Rough figures, taken from calculations and perturbed at random.

With the approximate r2SCAN meta-GGA functional, the work per unit area to separate the interface without relaxation for crystalline NbAlN2 on amorphous Al2O3 with 7 O/nm² between them (remark: a learned potential made the glass) works out to about 4.52 J/m².
[approximate r2SCAN meta-GGA] The work per unit area to separate the interface without relaxation for the crystalline AlTc/a-Al2O3 interface, with 7 interfacial O atoms per nm² (remark: a learned potential made the glass) is 2.63 J/m².
Approximate r2SCAN+rVV10 | monolayer WSSe (S side down) on TiN(110) | energy per unit area to separate the interface into unrelaxed slabs | 0.97 J/m²
Going by approximate r2SCAN+rVV10, the energy per unit area to separate the interface into unrelaxed slabs for the MoSi2(110)/monolayer h-BN junction should be 0.37 J/m².
Based on approximate r2SCAN meta-GGA, the work per unit area to separate the interface without relaxation for largely disordered Zr3Pt on amorphous Al2O3 with 4.5 O/nm² between them (remark: a learned potential made the glass) is estimated at 3.4 J/m².
In approximate r2SCAN meta-GGA, the work per unit area to separate the interface without relaxation associated with the FeMo/a-ZrO2 interface (remark: a learned potential made the glass) is 3.68 J/m².
Using approximate r2SCAN meta-GGA, we find that the work per unit area to separate the interface without relaxation for the crystalline Mo3AlN4/a-HfSiO4 interface, with 4.5 interfacial O atoms per nm² (remark: a learned potential made the glass) is 2.87 J/m².
For the Ni(100)/monolayer MoSe2 junction, the approximate r2SCAN+rVV10 energy per unit area to separate the interface into unrelaxed slabs is 1.26 J/m².
Entry for the AuSc/a-HfSiO4 interface (remark: a learned potential made the glass): approximate r2SCAN meta-GGA work per unit area to separate the interface without relaxation = about 2.5 J/m².
For reference, the approximate r2SCAN meta-GGA work per unit area to separate the interface without relaxation for the largely disordered Mo3Sr/a-HfO2 interface, with 4.5 interfacial O atoms per nm² (remark: a learned potential made the glass) is about 2.86 J/m².
System: monolayer HfS2 on Pb(100); functional: approximate r2SCAN+rVV10; energy per unit area to separate the interface into unrelaxed slabs: 0.4 J/m².
For the crystalline W3ZrN4/a-HfO2 interface, with 2 interfacial O atoms per nm² (remark: a learned potential made the glass), approximate r2SCAN meta-GGA gives the work per unit area to separate the interface without relaxation as 2.13 J/m².
If you need the work per unit area to separate the interface without relaxation for the largely disordered Cu3Zr/a-ZrO2 interface, with 7 interfacial O atoms per nm² (remark: a learned potential made the glass), approximate r2SCAN meta-GGA gives about 3.34 J/m².
